Task: estimate the ML-r2SCAN with HSE06 band edges result for a missing N atom (V(N)) in AuCa₃N₃ (#123) (remark: further charges may be stable).
Answer: transition level above valence band (+1/0) 1.00 eV

Task: estimate the ML-r2SCAN with HSE06 band edges result for a substitutional O impurity at the S site (O(S)) in Sc₂SrS₄ (#62) (remark: further charges may be stable).
Answer: transition level above valence band (+1/0) 0.01 eV